Estimates for ideal, clean interfaces

Pnnm CaBr2(110) on R-3 BaSnF6(11-20); ML-r²SCAN+rVV10; work of interfacial separation: 0.39 J/m^2
hexagonal Mg(10-10)/tetragonal IrO2(110) stack; ML-r²SCAN+rVV10; work of interfacial separation: 3.73 J/m^2
P4/mbm V3B2(100) on Pm-3m Mg3NF3(100); ML-r²SCAN+rVV10 (remark: this method failed a lab check: work of separation); work of interfacial separation: 2.25 J/m^2
tetragonal Zr2Ni(211)/hexagonal Mg(10-10) stack; ML-r²SCAN+rVV10; work of interfacial separation: 2.26 J/m^2
tetragonal IrO2(100)/cubic CdTe(100) stack; ML-r²SCAN+rVV10 (remark: this method failed a lab check: work of separation); work of interfacial separation: 1.27 J/m^2
orthorhombic CuSe2(010)/tetragonal InGaSb2(112) [zincblende (110)] stack; ML-r²SCAN+rVV10 (remark: this method failed a lab check: work of separation); work of interfacial separation: 0.51 J/m^2
cubic C(100)/cubic LiZnN(110) stack; ML-r²SCAN+rVV10; work of interfacial separation: 2.54 J/m^2
cubic SrMg(110)/cubic PaAs(100) stack; ML-r²SCAN+rVV10; work of interfacial separation: 1.24 J/m^2
cubic HoTl(111)/orthorhombic ZrSi(010) stack; ML-r²SCAN+rVV10; work of interfacial separation: 2.14 J/m^2
Pm-3m LaZn(110) on R-3m Bi(01-12); ML-r²SCAN+rVV10; work of interfacial separation: 1.6 J/m^2
Pm-3m TaIr3(100) on I4/mmm In(001); ML-r²SCAN+rVV10; work of interfacial separation: 3.02 J/m^2
tetragonal K2PdCl4(001)/tetragonal Ca4As2O(001) stack; ML-r²SCAN+rVV10; work of interfacial separation: 0.66 J/m^2
cubic Cu(100)/rhombohedral Mo3Te4(01-12) stack; ML-r²SCAN+rVV10; work of interfacial separation: 1.13 J/m^2
cubic ThP(100)/tetragonal BaO2(001) stack; ML-r²SCAN+rVV10 (remark: this method failed a lab check: work of separation); work of interfacial separation: 2.47 J/m^2
monoclinic CuAl(11-2)/rhombohedral LiPb(11-20) stack; ML-r²SCAN+rVV10; work of interfacial separation: 1.51 J/m^2
tetragonal Pt2Si(112)/cubic LiZnP(110) stack; ML-r²SCAN+rVV10 (remark: this method failed a lab check: work of separation); work of interfacial separation: 1.92 J/m^2